Formula, Symmetry, Functional, Poisson ratio
CrSbSnO6, No. 102, ML-r2SCAN+U, 0.281
Sc3Zn4Si2, No. 12, ML-r²SCAN, 0.210
Y3Pt3C2N2, P21/c, ML-r²SCAN, 0.328
CoPtZn2, No. 225, ML-r²SCAN, 0.344